Machine-learning estimates, not calculations

BaNb₄O₆(001)/Pt₂Si(100)
functional: ML-estimated r2SCAN+rVV10
work of separation per unit area: 1.33 J/m2

TiB(101)/Ta(110)
functional: ML-estimated r2SCAN+rVV10
work of separation per unit area: 4.52 J/m2

Pd(001) on NaCl(110) (rock salt structure)
functional: ML-estimated r2SCAN+rVV10
remark: this method failed a lab check: a work of adhesion's change between two substrates
interface separation energy: 0.74 J/m2

HfSi₂(010)/cubic C(111)
functional: ML-estimated r2SCAN+rVV10
remark: this method failed a lab check: work of separation
work of separation per unit area: 5.04 J/m2

Fm-3m Li3Sb(111) on I4/mmm Pr2O2Te(101)
functional: ML-estimated r2SCAN+rVV10
work of separation per unit area: 0.92 J/m2

Cr(110)/baryte-type BaSO₄(100) interface
functional: ML-estimated r2SCAN+rVV10
remark: this method failed a lab check: a work of adhesion's change between two substrates
interface separation energy: 0.87 J/m2

TaB₂(0001)/Cr₂O₃(01-12)
functional: ML-estimated r2SCAN+rVV10
remark: this method failed a lab check: work of separation
work of separation per unit area: 3.28 J/m2

YZn(110)/Ru₂Si(010)
functional: ML-estimated r2SCAN+rVV10
work of separation per unit area: 3.53 J/m2

Cu₂SnTe₃(010)/ZrSiO₄(100)
functional: ML-estimated r2SCAN+rVV10
remark: this method failed a lab check: work of separation
work of separation per unit area: 0.52 J/m2

Nb₃Te₄(10-10)/BaWO₄(101)
functional: ML-estimated r2SCAN+rVV10
remark: this method failed a lab check: work of separation
work of separation per unit area: 0.91 J/m2

Pm-3m RuAl(110) on I4/mcm Hf2Si(211)
functional: ML-estimated r2SCAN+rVV10
work of separation per unit area: 4.33 J/m2

Zr₅Al₃C(0001)/Na₃P(0001)
functional: ML-estimated r2SCAN+rVV10
remark: this method failed a lab check: work of separation
work of separation per unit area: 1.66 J/m2

Pm-3m Sr3SnO(110) on P4/nmm BaHCl(001)
functional: ML-estimated r2SCAN+rVV10
remark: this method failed a lab check: work of separation
work of separation per unit area: 0.28 J/m2

Nb₂GaC(0001)/Ti₅Se₄(110)
functional: ML-estimated r2SCAN+rVV10
work of separation per unit area: 2.42 J/m2

TiS₂(0001)/K₂SO₄(100)
functional: ML-estimated r2SCAN+rVV10
work of separation per unit area: 0.18 J/m2

Pnma PdGe(111) on P-6m2 NbN(10-10)
functional: ML-estimated r2SCAN+rVV10
work of separation per unit area: 1.43 J/m2